Provenance: each value below was estimated by a machine-learned model emulating the named method, and none was calculated or measured. Some random noise has been added.

Density functional theory with ML-estimated HSE06 puts the defect-pair binding energy (all species neutral, positive for attraction) for ML MoTe$_{2}$ containing an adsorbed Cu atom and P at a site normally held by Mo as nearest neighbours at 2.4 eV.
Within ML-estimated r2SCAN, the interface segregation energy (lowest-energy interface site minus semiconductor bulk site) for the Cr/Si(001) heterointerface hosting interstitial Pd (remark: an idealized interface) comes to -1.6 eV.
Q: What is the ML-estimated r2SCAN+rVV10 work of separation (relaxed separated slabs minus the joined interface, per unit area, with the impurity on its preferred side) for Na(110) on corundum-type Al$_{2}$O$_{3}$(0001) with 8.2e14 F atoms per square centimetre trapped beneath the film (remark: this method failed a lab check: a work of adhesion's change between two substrates)? A: 1.5 J m-2.
Using ML-estimated r2SCAN, we find that the segregation energy per dopant atom for an extra Ru atom between lattice sites placed at the VN-on-Si(111) interface (remark: an idealized interface) is -0.4 eV.
ML-estimated r2SCAN best-site segregation energy (interface minus semiconductor interior) for one C atom in an interstitial position placed at the NbSi$_{2}$-on-SiGe(110) interface (remark: an idealized interface): -1.2 eV.
In the case of Cu(111) on β-gallia-type Ga$_{2}$O$_{3}$(010) with Ti at a dose of 6.5e14 cm^-2 where the two meet (remark: not checked against measurements), the relaxed adhesion energy (work per area to split the interface, minimized over which surface keeps the impurity) from ML-estimated r2SCAN is 2.4 J m-2.
ML-estimated HSE06 | the Sc-Sc pair (Sc$_\text{i}$–Sc$_\text{Ge}$) in zinc-blende SiGe (#216, ordered alloy phase) | E$_{bind}$ (positive = bound) for neutral defects | about 2.4 eV
For a substitutional P impurity at the As site neighboring a substitutional Te impurity at the As site in cubic gallium monoarsenide, the binding energy (positive if they attract) (between neutral defects) expected from ML-estimated HSE06 is 0.45 eV.
The ML-estimated HSE06 data give the pairing energy (neutral defects, positive = bound) for the (Na(i)–Cl(i)) defect complex in 3C-gallium monophosphide as about 1.7 eV.
